Rough figures, taken from calculations and perturbed at random.

Turning to the Si$_\text{Zr}$–Al$_\text{Zr}$ pair in baddeleyite (zirconium oxide) (remark: the host may rearrange around Al_Zr–Si_Zr(+2); the host may rearrange around Al_Zr(+1)), the approximate PBE0 binding energy (positive if they attract) (Al_Zr(+1) + Si_Zr(+1) → Al_Zr–Si_Zr(+2)) amounts to about 0.75 eV.
With exchange and correlation described by approximate HSE06 hybrid DFT, the migration barrier (within the (1 0 0) plane) for F migration by the vacancy mechanism in ZrO2 (P21/c, monoclinic, on O's site, paired with a vacancy of O, charge +1) is 2.7 eV.
In the case of the V$_\text{Ga}$–Sc$_\text{Ga}$ pair in wurtzite gallium mononitride (P6$_3$mc) (remark: Sc_Ga–v_Ga can rearrange into a lower defect), the transition level above valence band (-1/-2) from approximate r2SCAN meta-GGA is about 1.5 eV.
The approximate r2SCAN meta-GGA data give the lowest energy found relative to the nearest pair (charge +2, 3.08 Å apart) for the Si$_\text{Al}$–O$_\text{N}$ pair in wurtzite aluminium nitride as -0.6 eV.
Modelling the GaAs/Ge(110) heterointerface with approximate r2SCAN meta-GGA, one finds that the valence band offset (GaAs less Ge) is -0.32 eV.
The approximate HSE06 hybrid DFT functional places the migration barrier (in all three dimensions) for vacancy-assisted diffusion of substitutional N on O sites in bixbyite yttrium(III) oxide (1- charge state) (remark: At the highest saddle the closed shell isn't the lowest electronic state) at about 2.27 eV.
